Wherever a method is named below, the value is a machine-learned estimate of what it would give, not a calculation or measurement. Some random noise has been added.

Note that the ML-predicted HSE06 hybrid DFT pairing energy for neutral defects (energy cost of separating the pair) for the complex formed by interstitial Mo and interstitial vanadium in monoclinic HfO2 (#14) is about 0.6 eV.
Turning to the Ti_Hf–Bi_Si center in HfSiO4 (I41/amd), the ML-predicted HSE06 hybrid DFT binding energy (positive if they attract) (between neutral defects) amounts to 1.4 eV.
Next is F on Si's site next to Li on Si's site in zinc-blende SiGe (F-43m, an ordered alloy), where ML-predicted HSE06 hybrid DFT puts the binding energy E_b for neutral defects (positive means attraction) at 1.3 eV.
The ML-predicted r2SCAN meta-GGA number for the relaxed separation energy per unit area of Sc(0001) on B-ended HfB2(0001) (aluminium diboride type) with 0.57 ML of H where the two meet (remark: not checked against measurements) is 6.25 J/m^2.
Method: ML-predicted HSE06 hybrid DFT; property: trapping energy (energy released when the neutral cluster binds one more neutral interstitial); structure: an interstitial Co atom held at a vacancy whose nearest neighbours include one In in diamond-cubic germanium (Fd-3m); value: 2.8 eV.
At the ML-predicted r2SCAN meta-GGA level, the dopant segregation energy for a substitutional C atom sitting between the a-Hf2La2O7 film and the Si(001) surface (remark: an idealized interface; a learned potential made the glass) is -0.86 eV.
The ML-predicted r2SCAN meta-GGA data give the work of separation for the interface between Pd(111) and ZnO(10-10) (wurtzite type) containing 4.0e14 atoms/cm² of B (remark: not checked against measurements) as about 2.3 J/m^2.
Checked the ML-predicted HSE06 hybrid DFT Eb (energy released on pairing) for neutral pair from neutral constituents for Br on N's site next to Nb on B's site in BN (F-43m) and got -0.07 eV.
With ML-predicted HSE06 hybrid DFT, the interstitial trapping energy (energy before capture minus energy after, neutral charge states throughout) for a single P4V defect in Ge with a single Ag interstitial attached is 3.5 eV.
Within ML-predicted r2SCAN meta-GGA, the interface segregation energy for interstitial Hf at an interface site in the Pd2Si/Ge(111) stack (remark: an idealized interface) comes to about -2.9 eV.
If ML-predicted r2SCAN meta-GGA is used for LaGa2 on Si(001) with C substituting for Si at the interface (remark: an idealized interface), the resulting bulk-to-interface transfer energy (dopant energy at the best interface site minus that in the semiconductor) is -0.74 eV.
ML-predicted r2SCAN meta-GGA segregation energy for the P-on-Si substitution at the interface of a-Mg0.8Al0.2O1.1 on Si(001) (remark: an idealized interface; a learned potential made the glass): -0.6 eV.
The pair binding energy (neutral defects, positive = bound) for a Cd-on-Hf substitution adjacent to a S-on-O substitution in o-HfO$_{2}$ (Pca2$_{1}$), according to ML-predicted HSE06 hybrid DFT, is 1.2 eV.
As for the W(110)/TiSi-ended Ti5Si3(10-11) (Mn5Si3 type) stack with 4.1 atoms/nm² of Zr between the layers (remark: this method has passed no lab check, and failed one on pairs that react), the separation energy per unit area (after relaxation, impurity kept on the side that minimizes the energy) with ML-predicted r2SCAN+rVV10 comes out at 3.8 J/m^2.
